Surrogate-model predictions

ML-HSE06 gives the Re_Ge-V_Si complex in SiGe, ordered as zinc blende (the real alloy is random) (remark: shallow levels aren't counted) a +1/0 ionization level above the VBM of 0.27 eV.
ML-HSE06 predicts that Li on the W sublattice adjacent to the Cu_i defect in bulk 2H-WSe2 (remark: shallow levels aren't counted) has a position of the -1/-2 level above the VBM of 0.7 eV.
estimated HSE06 gives Be on the Hf site paired with S replacing an O atom in monoclinic HfO2 (remark: shallow levels aren't counted) a transition level above valence band (+6/+4) of 0.66 eV.
ML-predicted HSE06 gives a beryllium atom occupying an aluminum site next to iron in place of one aluminum atom in α-Al2O3 (remark: shallow levels aren't counted) a (-2/-3) level measured from the valence band maximum of 7.97 eV.
surrogate HSE06 gives the first-neighbour pair formed by Li substituting for Al and Nb at a site normally held by Al in wurtzite AlN in P63mc (remark: shallow levels aren't counted) a location of ε(-1/-2) above the valence band edge of 4.95 eV.
estimated HSE06 gives P on the N sublattice as a nearest neighbour of Sn occupying one B site in bulk hexagonal BN (remark: shallow levels aren't counted) a +3/+1 level relative to the VBM of 0.22 eV.
estimated HSE06 predicts that Al on C's site next to Ti on Si's site in 4H-SiC in P63mc (remark: shallow levels aren't counted) has a transition level above valence band (+1/0) of 0.92 eV.
ML-estimated HSE06 predicts that one Cu atom in an interstitial position as a nearest neighbour of the P_Si substitutional defect in α-quartz SiO2 in P3221 (remark: shallow levels aren't counted) has a thermodynamic charge transition level (+2/0) from the valence band of 3.85 eV.
estimated HSE06 predicts that N on O's site next to Zn on Ge's site in hexagonal GeO2 (remark: shallow levels aren't counted) has a location of ε(+2/+1) above the valence band edge of 1.52 eV.
surrogate HSE06 gives As on Y's site next to La on Y's site in cubic Y2O3 in Ia-3 (remark: shallow levels aren't counted) a transition level above valence band (-3/-4) of 5.38 eV.
surrogate HSE06 gives Mo replacing a Ca atom beside Ge in place of one Ca atom in fluorite CaF2 (remark: shallow levels aren't counted) a position of the +1/0 level above the VBM of 5.85 eV.
ML-HSE06 predicts that a Te_O substitution beside a Te atom occupying an O site in hexagonal La2O3 (remark: shallow levels aren't counted) has a (+4/+2) level measured from the valence band maximum of 1.67 eV.
estimated HSE06 gives lutetium on the gallium site next to nitrogen in place of one oxygen atom in β-Ga2O3 (remark: shallow levels aren't counted) an energy of the 0/-1 transition above the valence band top of 2.4 eV.
surrogate HSE06 gives a complex of a Cu interstitial and a Na interstitial in diamond cubic Si in Fd-3m (remark: shallow levels aren't counted) a ε(+1/0) referenced to the valence band edge of 0.95 eV.
ML-estimated HSE06 gives Mg on Sn's site next to Re on Sn's site in rutile SnO2 (remark: shallow levels aren't counted) a +1/0 level relative to the VBM of 2.51 eV.
ML-HSE06 gives S on Mo's site next to a vacancy of Mo in 2H-MoS2 in P63/mmc (remark: shallow levels aren't counted) a thermodynamic charge transition level (0/-1) from the valence band of 0.25 eV.